RbNa2IrCl8 (rubidium sodium iridium chloride) (P-62m, no. 189) was studied in ML-HSE, where its predicted VBM–CBM gap equals 1.02 eV.
KCdAlTe$_3$ (C2/c, no. 15) was studied in ML-HSE, where its predicted VBM–CBM gap equals 2.36 eV.
CaInAlS$_4$ (Cmcm, no. 63) was studied in ML-HSE, where its predicted VBM–CBM gap equals 2.43 eV.
Within ML-HSE, K$_4$BaMn$_2$Nb$_2$Te$_{10}$ (Amm2, no. 38) is found to have a predicted VBM–CBM gap of 1.14 eV.
Y$_4$Ca$_2$O (P2$_1$/m, no. 11) was studied in ML-HSE, where its predicted VBM–CBM gap equals 0.00 eV.
Y$_2$TaNbN$_2$ (P4/mmm, no. 123) was studied in ML-HSE, where its predicted VBM–CBM gap equals 0.00 eV.
Within ML-HSE, C$_{14}$H$_{10}$CdN$_6$Zn (Cccm, no. 66) is found to have a predicted VBM–CBM gap of 5.00 eV.
SrZnSn$_2$Sb$_4$ (I$\bar{4}$, no. 82) was studied in ML-HSE, where its predicted VBM–CBM gap equals 0.11 eV.
Within ML-HSE, LiBa$_2$Zr(PO$_4$)$_3$ (P6$_3$, no. 173) is found to have a predicted VBM–CBM gap of 6.00 eV.
TiAsSe (P2$_1$/m, no. 11) was studied in ML-HSE, where its predicted VBM–CBM gap equals 0.00 eV.
Within ML-HSE, CdZr(AsO$_4$)$_2$ (C2/m, no. 12) is found to have a predicted VBM–CBM gap of 4.81 eV.
NaBiHgF$_6$ (P3, no. 143) was studied in ML-HSE, where its predicted VBM–CBM gap equals 4.68 eV.
Within ML-HSE, KNaSn$_2$Sb$_2$ (P3m1, no. 156) is found to have a predicted VBM–CBM gap of 0.58 eV.
Li4Ba6Mg2NF17 (Cmmm) was studied in ML-HSE, where its predicted VBM–CBM gap equals 3.16 eV.
Au4BrCl3 (Cmm2) was studied in ML-HSE06+D3, where its predicted VBM–CBM gap equals 2.69 eV.
Within ML-HSE, calcium-ferrite-type NaFeSnO$_4$ is found to have a predicted VBM–CBM gap of 3.25 eV.